compound & symmetry & functional & remark & result \\
\hline
hexagonal Pm(0001) on tetragonal Cu2CdGeSe4(103) & - & ML-r2SCAN+rVV10 & this method failed a lab check & ideal work of separation (W_sep) 2.79 J/m^2 \\
melt-quenched amorphous titanium lanthanum oxide (Ti0.74La0.26O1.87) & - & ML-r2SCAN+rVV10 & a learned potential made the glass & volumetric mass density 4.70 g/cc \\
(100)-oriented La3As2Te surface & C2/m & ML-r²SCAN & - & work function φ 2.88 eV \\
ScCu2Ga on a SiGe(110) substrate & - & ML-r2SCAN with HSE06 band edges & this method failed a lab check & n-SBH 0.50 eV \\
SiTe2RuSe2 & Immm & ML-r²SCAN & - & electronic contribution to the dielectric constant 12.9 \\
ScNiIrSi2 & F-43m & ML-r²SCAN & - & Drude plasma frequency 4.29 eV \\
(100)-oriented NaZn2NS surface & P4mm & ML-r²SCAN & - & ionisation energy 4.34 eV \\
monoclinic BiSe2(100) on cubic AlP(100) & - & ML-r2SCAN+rVV10 & this method failed a lab check & ideal work of separation (W_sep) 1.59 J/m^2 \\